# Estimates from a network trained on simulations for real and hypothetical materials (not calculations)

Task: estimate the ML-r²SCAN result for Ag<sub>4</sub>Ga<sub>7</sub>VTi<sub>4</sub>La (space group P-6m2).
Answer: localized surface plasmon resonance quality factor −ε<sub>1</sub>/ε<sub>2</sub> at 633 nm 0.03

Q: What does ML-r²SCAN give for AgNi<sub>3</sub>Gd<sub>4</sub> (space group P4/mmm)?
A: The localized surface plasmon resonance quality factor −ε<sub>1</sub>/ε<sub>2</sub> at 633 nm is 0.10.

Q: What does ML-r²SCAN+rVV10 give for Ag<sub>2</sub>Sr<sub>5</sub>Br (space group Cm)?
A: The localized surface plasmon resonance quality factor −ε<sub>1</sub>/ε<sub>2</sub> at 633 nm is 0.92.

Q: What does ML-r²SCAN give for GaMoY<sub>14</sub> (space group P4/mmm)?
A: The localized surface plasmon resonance quality factor −ε<sub>1</sub>/ε<sub>2</sub> at 633 nm is 0.23.

Task: estimate the ML-r²SCAN result for ZnTi<sub>4</sub>Rh<sub>4</sub> (space group I4/mmm).
Answer: localized surface plasmon resonance quality factor −ε<sub>1</sub>/ε<sub>2</sub> at 633 nm 0.00

Q: What does ML-r²SCAN give for Mg6Mn2Cu8Ni5Ru (space group Cm)?
A: The localized surface plasmon resonance quality factor −ε<sub>1</sub>/ε<sub>2</sub> at 633 nm is 0.43.

Task: estimate the ML-r²SCAN result for SnCu<sub>4</sub>Ba<sub>2</sub>Si<sub>3</sub> (space group P-4m2).
Answer: localized surface plasmon resonance quality factor −ε<sub>1</sub>/ε<sub>2</sub> at 633 nm 0.42

Task: estimate the ML-r²SCAN result for Pd<sub>2</sub>Cu<sub>8</sub>La<sub>10</sub>AcBa (space group C2/m).
Answer: localized surface plasmon resonance quality factor −ε<sub>1</sub>/ε<sub>2</sub> at 633 nm 0.51

Q: What does ML-r²SCAN give for Re<sub>3</sub>NbB<sub>4</sub> (space group Amm2)?
A: The localized surface plasmon resonance quality factor −ε<sub>1</sub>/ε<sub>2</sub> at 633 nm is 0.11.

Task: estimate the ML-r²SCAN result for Pt<sub>2</sub>MnScHf (space group R-3).
Answer: localized surface plasmon resonance quality factor −ε<sub>1</sub>/ε<sub>2</sub> at 633 nm 0.04

Q: What does ML-r²SCAN give for Hf7Nb7CuTeSe7 (space group P-4m2)?
A: The localized surface plasmon resonance quality factor −ε<sub>1</sub>/ε<sub>2</sub> at 633 nm is 0.00.

Task: estimate the ML-r²SCAN result for SnCu<sub>5</sub>Pd<sub>6</sub> (space group P-1).
Answer: localized surface plasmon resonance quality factor −ε<sub>1</sub>/ε<sub>2</sub> at 633 nm 0.51

Task: estimate the ML-r²SCAN result for Te<sub>2</sub>MgZr (space group Pmm2).
Answer: localized surface plasmon resonance quality factor −ε<sub>1</sub>/ε<sub>2</sub> at 633 nm 0.00

Q: What does ML-r²SCAN give for Sc<sub>4</sub>FeSi<sub>2</sub>Ge<sub>2</sub>Rh (space group C2/m)?
A: The localized surface plasmon resonance quality factor −ε<sub>1</sub>/ε<sub>2</sub> at 633 nm is 0.00.

Q: What does ML-r²SCAN give for Zr2Co2P (space group Immm)?
A: The localized surface plasmon resonance quality factor −ε<sub>1</sub>/ε<sub>2</sub> at 633 nm is 0.03.

Q: What does ML-r²SCAN give for Hf<sub>3</sub>Ag<sub>2</sub>NiZr<sub>2</sub>Sc (space group Amm2)?
A: The localized surface plasmon resonance quality factor −ε<sub>1</sub>/ε<sub>2</sub> at 633 nm is 0.14.